{"compound": "4H-SiC covered by a-Ca0.7Ti0.3Te0.95N0.24", "method": "ML-r²SCAN with hybrid band edges", "remark": "a learned potential made the glass; this method failed a lab check", "electron barrier [eV]": 0.1}
{"compound": "triclinic KNaSi2N2O2", "space_group": "#1", "method": "ML-r²SCAN", "mean electron mass [m_e]": 0.5}
{"compound": "Cu39Y61 glass", "method": "ML-r²SCAN", "remark": "a learned potential made the glass", "formation energy [eV/atom]": -0.1}
{"compound": "single-layer MoS2 on a NbS2 electrode", "method": "ML-r²SCAN+rVV10", "unrelaxed work of separation [J/m²]": 0.3}
{"compound": "monoclinic RbKSiS3", "space_group": "#12", "method": "ML-r²SCAN and r²SCAN+rVV10", "electronic permittivity": 3.3}
{"compound": "SiGe covered by a-GeO2", "method": "ML-r²SCAN with hybrid band edges", "remark": "a learned potential made the glass; this method failed a lab check", "electron barrier [eV]": 0.9}
{"compound": "lithium niobite (LiNbO2)", "system": "hydrogen at an interstitial site", "method": "ML-r²SCAN with HSE06 band edges", "remark": "further charges may be stable", "transition level above valence band (0/-1) [eV]": 1.9}
{"compound": "KSbTeSe", "space_group": "Pbcm", "system": "Se migration by the interstitial mechanism, path: the easiest", "method": "ML-r²SCAN+rVV10 on a learned potential's paths", "migration barrier [eV]": 0.4}
{"compound": "AuGa/CdSe(0001) Schottky junction", "method": "ML-r²SCAN", "interface energy [J/m²]": 0.4}
{"compound": "monoclinic Ni3Sn4(001)/trigonal SrMg2Bi2(0001) interface", "method": "ML-r²SCAN+rVV10", "remark": "this method failed a lab check", "work of separation [J/m²]": 1.1}
{"compound": "trigonal ScIr2Co6", "space_group": "#150", "method": "ML-HSE", "estimated band gap [eV]": 0.0}
{"compound": "rhombohedral Sb2Te2Se(0001)/rhombohedral SrZrN2(10-14)", "method": "ML-r²SCAN+rVV10 with HSE06 band edges", "valence offset (film less substrate) [eV]": -0.2}
{"compound": "single-layer MoS2 on a Rh(100) electrode", "method": "ML-r²SCAN+rVV10 with HSE06 band edges", "remark": "this method failed a lab check", "electron barrier [eV]": 0.9}
{"compound": "interface between Al(111) and LaGaO3(010)", "method": "ML-r²SCAN+rVV10 with HSE06 band edges", "electron barrier [eV]": 1.9}
{"compound": "amorphous Si–H (59 at.% Si and 41 at.% H, 2.042 g/cm3)", "method": "ML-r²SCAN+rVV10", "remark": "a learned potential made the glass", "formation energy [eV/atom]": 0.2}
{"compound": "tetragonal AgAlTe2(101)/monoclinic Ba2Bi2O5(100)", "method": "ML-r²SCAN+rVV10 with HSE06 band edges", "valence offset (film less substrate) [eV]": 1.3}